the interface of InAlP (In fraction 0.5625) with GaAs on In0.0625Al0.9375As(001) was studied in ML-HSE06 + spin-orbit coupling (remark: this method failed a lab check), where its hole barrier from the first layer into the second equals -0.7 eV.

Within ML-r2SCAN, without spin-orbit coupling, over all directions, Mg2CdO3 (C2) is found to have a mean electron effective mass of 0.3 m_e.

the interface between Zr(0001) and LiGaO2(100) (β-NaFeO2 type) was studied in ML-r2SCAN+rVV10 with HSE06 band edges, where its electron barrier equals 0.8 eV.

Y2ZnNiSe5 (Cmme) was studied in ML-r2SCAN+rVV10, where its bulk modulus equals 70 GPa.

a Pd3Se4(101) slab (C2/m) was studied in ML-r2SCAN+rVV10, where its work function equals 5.4 eV.

Within ML-r2SCAN+rVV10, a neutral Po-site vacancy (VPo) in BeZnPo2 (Pmn21) (Po-rich) is found to have a formation energy of 2.5 eV.

Within ML-r2SCAN+U+rVV10, a Sr2FeSnO6(100) slab (Fm-3m) is found to have a work function of 4.3 eV.

Within ML-HSE06 + spin-orbit coupling, GaAs0.75P0.25/In0.125Al0.875As on AlAs(001) (remark: this method failed a lab check) is found to have a hole barrier from the first layer into the second of 0.4 eV.

Within ML-DFT (r2SCAN), Cd6SbO8 (Fm-3m) (remark: without LO-TO splitting) is found to have a highest zone-center phonon frequency of 536 cm-1.

Ca7Ag16IrTe16 (C2/m) was studied in ML-HSEsol, where its predicted band gap equals 0.5 eV.

Within ML-DFT (r2SCAN), Hf6Nb2C7 (Fm-3m) is found to have a formation energy of -1.0 eV/atom.

Within ML-DFT (r2SCAN), amorphous silicon tantalum aluminum oxynitride (Ta/(Si+Ta+Al) = 0.2, Al/(Si+Ta+Al) = 0.05, N/(N+O) = 0.11) (remark: a learned potential made the glass) is found to have a predicted gap with tail states of 3.0 eV.

The (110) surface plane of La2O2(TeO3) (P21/c) was studied in ML-DFT (r2SCAN), where its surface energy equals 0.6 J/m2.

Within ML-DFT (r2SCAN), YRhIr2Ga4 (R-3m) is found to have a bulk modulus of 147 GPa.

a Mn3WC4(10-11) slab (P63/mmc) was studied in ML-DFT (r2SCAN), where its surface energy equals 2.7 J/m2.

amorphous Sb21Ga3Te66S10 was studied in ML-r2SCAN+D3 (remark: a learned potential made the glass), where its formation energy equals 0.0 eV/atom.